# Output of a DFT surrogate for known or invented materials

At the ML-r2SCAN+rVV10 level, the lithium(110)/beryllium oxide (10−10) interface (remark: this method failed a lab check) shows a W_sep of 0.65 J m⁻².